Machine-learning estimates, not calculations

Task: estimate the surrogate r²SCAN+rVV10 result for In(110) deposited on V3Ge(110).
Answer: work of separation 2.95 J/m²

Q: What does surrogate r²SCAN+rVV10 give for ZrGe(001) deposited on cubic CdS(110) (remark: this method failed a lab check: work of separation)?
A: The work of separation is 1.19 J/m².